Neural-network predictions for materials that may not exist.

## ordered La5Al0.25Ga0.75P (P2_1/m, #11)
ML-r²SCAN results
modulus of elasticity in shear: 19 GPa